## Immm Sr2PdO3(001) on a C2/m Ga2O3(100) substrate
ML-r²SCAN+rVV10 with HSE06 band edges results
valence offset (film less substrate): 2.29 eV

## F-43m InSb(100) on a Fm-3m BaO(100) substrate
ML-r²SCAN+rVV10 with HSE06 band edges results
valence offset (film less substrate): 2.25 eV

## P-3m1 MgBr2(0001) on an Immm Rb2PtS2(001) substrate
ML-r²SCAN+rVV10 with HSE06 band edges results
valence offset (film less substrate): -5.04 eV

## P4_32_12 Y2Ge2O7(001) on a Fm-3m CeO2(111) substrate
ML-r²SCAN+rVV10 with HSE06 band edges results
valence offset (film less substrate): -0.64 eV

## I4_1/amd In2S3(001) on a Fm-3m CaS(100) substrate, fit 2
ML-r²SCAN+rVV10 with HSE06 band edges results
valence offset (film less substrate): -0.07 eV

## P6_3mc CuI(11-20) on a Pnnm InS(101) substrate
ML-r²SCAN+rVV10 with HSE06 band edges results
valence offset (film less substrate): 0.59 eV

## Fm-3m KBr(100) on a Pnma BaI2(100) substrate
ML-r²SCAN+rVV10 with HSE06 band edges results
valence offset (film less substrate): -0.55 eV

## Pnnm PtO2(110) on a Fm-3m ScN(100) substrate, fit 2
ML-r²SCAN+rVV10 with HSE06 band edges results
valence offset (film less substrate): -0.88 eV

## I-42d AgAlS2(101) on a R-3m Bi2Se3(0001) substrate
ML-r²SCAN+rVV10 with HSE06 band edges results
valence offset (film less substrate): -0.25 eV

## P4_2/mnm MnF2(110) on a Cmcm Ta3N5(110) substrate
ML-r²SCAN+rVV10 with HSE06 band edges results
valence offset (film less substrate): -0.72 eV

## F-43m ZnS(111)A on a Fd-3m Si(111) substrate, fit 2
ML-r²SCAN+rVV10 with HSE06 band edges results
valence offset (film less substrate): -1.51 eV

## I4/mmm Bi2O2Se(112) on Fm-3m Xe(111)
ML-r²SCAN+rVV10 with HSE06 band edges results
valence offset (film less substrate): 2.96 eV

## P2_1/m PbTi3O7(101) on a Fdd2 Sr3P4(110) substrate
ML-r²SCAN+rVV10 with HSE06 band edges results
valence offset (film less substrate): -2.38 eV

## P4_2/mnm SnO2(100) on a P6_3/mmc CuAlO2(10-10) substrate
ML-r²SCAN+rVV10 with HSE06 band edges results
valence offset (film less substrate): -2.29 eV

## F-43m GaP(110) on a Pm-3m BaZrO3(110) substrate
ML-r²SCAN+rVV10 with HSE06 band edges results
valence offset (film less substrate): 3.16 eV

## R-3c IrF3(10-11) on a Pm-3m SrTiO3(100) substrate
ML-r²SCAN+rVV10 with HSE06 band edges results
valence offset (film less substrate): 0.81 eV

## Pnma NaMgF3(001) on Cmce BaSiN2(010)
ML-r²SCAN+rVV10 with HSE06 band edges results
valence offset (film less substrate): -7.02 eV

## P4_2/mnm MgF2(110) on a Cmcm InBr(010) substrate
ML-r²SCAN+rVV10 with HSE06 band edges results
valence offset (film less substrate): -6.62 eV

## Pmn2_1 Cu2MgSiSe4(110) on a P-3m1 Ba5Nb4O15(0001) substrate
ML-r²SCAN+rVV10 with HSE06 band edges results
valence offset (film less substrate): 2.31 eV

## Fm-3m PbF2(110) on P63/mmc MoTe2(0001)
ML-r²SCAN+rVV10 with HSE06 band edges results
valence offset (film less substrate): -2.05 eV

## Pbam Pb3O4(100) on a Pm-3m BaSnO3(100) substrate, fit 3
ML-r²SCAN+rVV10 with HSE06 band edges results
valence offset (film less substrate): 0.95 eV

## Fm-3m SrO(100) on a P4/nmm BaHCl(001) substrate
ML-r²SCAN+rVV10 with HSE06 band edges results
valence offset (film less substrate): 1.23 eV

## P6_3/mmc WSe2(0001) on a R-3m Bi2Te3(0001) substrate
ML-r²SCAN+rVV10 with HSE06 band edges results
valence offset (film less substrate): 0.26 eV

## Fm-3m Xe(100) on a R-3m RbLaO2(10-14) substrate
ML-r²SCAN+rVV10 with HSE06 band edges results
valence offset (film less substrate): -3.56 eV

## P-4m2 AlInAs2(100) [zincblende (110)] on a P4mm PbTiO3(100) substrate, fit 2
ML-r²SCAN+rVV10 with HSE06 band edges results
valence offset (film less substrate): 1.97 eV

## Pbca ZnSb(100) on a P-3m1 CaZn2As2(10-11) substrate
ML-r²SCAN+rVV10 with HSE06 band edges results
valence offset (film less substrate): -0.34 eV

## P-3m1 MgCl2(0001) on a P4_2/mnm CoF2(100) substrate
ML-r²SCAN+rVV10 with HSE06 band edges results
valence offset (film less substrate): -0.87 eV

## Pmc2_1 AlGaN2(100) [wurtzite (11-20)] on a P2_1/c LaVO4(010) substrate, fit 2
ML-r²SCAN+rVV10 with HSE06 band edges results
valence offset (film less substrate): 1.89 eV

## F-43m BeS(111)B on a F-43m InP(110) substrate
ML-r²SCAN+rVV10 with HSE06 band edges results
valence offset (film less substrate): -1.09 eV

## Fm-3m CaO(100) on a P-4m2 InGaP2(001) [zincblende (100)] substrate
ML-r²SCAN+rVV10 with HSE06 band edges results
valence offset (film less substrate): -2.36 eV

## Fm-3m CrN(100) on a Fm-3m NaCl(100) substrate
ML-r²SCAN+rVV10 with HSE06 band edges results
valence offset (film less substrate): 3.54 eV

## Pmn21 Ag3PSe4(010) on Pnma Ca2Si(001)
ML-r²SCAN+rVV10 with HSE06 band edges results
valence offset (film less substrate): -0.92 eV